Estimated by a model fitted to DFT

ML-HSE06 gives Li substituting for Hf paired with a Sr atom occupying a Hf site in polar orthorhombic HfO2 (remark: shallow levels aren't counted) a ε(-3/-5) referenced to the valence band edge of 2.38 eV.